Output of a DFT surrogate for possibly hypothetical materials (not simulated directly).

ML-DFT (r2SCAN) run on BaMnSi (P4/nmm) finished: elastic constant (C11) = 90 GPa